HfTi$_2$RhIr$_2$Al$_3$ (Amm2) / ML-DFT (r2SCAN) / cohesive energy per atom: 6.10 eV/atom
MnMg$_6$Fe (F$\bar{4}$3m) / ML-DFT (r2SCAN) / cohesive energy per atom: 2.15 eV/atom